Machine-learning estimates, not calculations

α-Al2O3 in R-3c, F on O's site next to In on Al's site by ML-estimated HSE06 -> binding energy (positive if they attract) (Fermi level at the valence band's top) -0.07 eV
BN in F-43m, O on N's site next to interstitial Cr by ML-predicted HSE06 -> binding energy (positive if they attract) (between neutral defects) 2.35 eV
InP, boron–carbon complex (B_{In}–C_{In}) by ML-HSE06 -> binding energy (positive if they attract) (B_In(0) + C_In(-1) → B_In–C_In(-1)) 0.17 eV
4H-SiC in P63mc, fluorine–phosphorus complex (F_{Si}–P_{C}) by estimated HSE06 -> binding energy (positive if they attract) (F_Si(+1) + P_C(+1) → F_Si–P_C(+2)) 1.18 eV